{"compound": "Na4BeBiSi4O12Cl", "space_group": "I-4", "method": "ML-r²SCAN", "high-frequency dielectric constant": 2.68}
{"compound": "Sb2TeSe2", "space_group": "R-3m", "method": "ML-HSE", "high-frequency dielectric constant": 26.2}
{"compound": "Ca2La2O5", "space_group": "Pnma", "method": "ML-r²SCAN", "high-frequency dielectric constant": 3.89}
{"compound": "Na5Cd3Sb2O10", "space_group": "P1, #1", "method": "ML-r2SCAN+U", "high-frequency dielectric constant": 3.89}
{"compound": "CaLu2Te3Pd4O18", "space_group": "P1, #1", "method": "ML-r²SCAN", "high-frequency dielectric constant": 6.49}
{"compound": "lithium bismuth selenide Li7BiSe2", "space_group": "P63/mmc, #194", "method": "ML-r²SCAN", "electronic part of the relative permittivity at the r²SCAN level": 5.82}
{"compound": "SrV2O2F8", "space_group": "C2/m", "method": "ML-r²SCAN", "electronic part of the relative permittivity at the r²SCAN level": 2.50}
{"compound": "PbAs2O6", "space_group": "P-31m", "method": "ML-r²SCAN", "electronic part of the relative permittivity at the r²SCAN level": 4.11}
{"compound": "sodium vanadium oxide Na7VO6", "space_group": "P213, #198", "method": "ML-r2SCANh", "high-frequency dielectric constant": 2.67}
{"compound": "Ca2YAgS4", "space_group": "P2/m", "method": "ML-HSE", "high-frequency dielectric constant": 5.35}
{"compound": "barium yttrium scandium sulfide Ba3YScS6", "space_group": "P4/mmm, #123", "method": "ML-r²SCAN", "electronic part of the relative permittivity at the r²SCAN level": 5.41}
{"compound": "SrLaGaO4 (strontium lanthanum gallate)", "space_group": "I4mm, #107", "method": "ML-HSE", "high-frequency dielectric constant": 3.97}
{"compound": "rubidium potassium plutonium chloride Rb2KPuCl6", "space_group": "Fm-3m, #225", "method": "ML-HSE", "high-frequency dielectric constant": 2.39}
{"compound": "cesium potassium tin phosphide CsKSn2P2", "space_group": "P3m1, #156", "method": "ML-r²SCAN", "electronic part of the relative permittivity at the r²SCAN level": 8.2}
{"compound": "Y2HfAlWO8", "space_group": "Cmcm, #63", "method": "ML-HSEsol", "high-frequency dielectric constant": 4.33}
{"compound": "Sr2Li5OsBrN6", "space_group": "C2/c, #15", "method": "ML-r2SCANh", "high-frequency dielectric constant": 4.75}